Estimated by a model fitted to DFT

Within ML-HSE06, the strontium-sodium pair (Sr(Hf)–Na(Hf)) in ferroelectric orthorhombic hafnium oxide is found to have a binding energy E_b (> 0 is attractive) for Na(Hf)[1−] + Sr(Hf)[0] ⇌ (Na(Hf)-Sr(Hf))[1−] of 1.25 eV.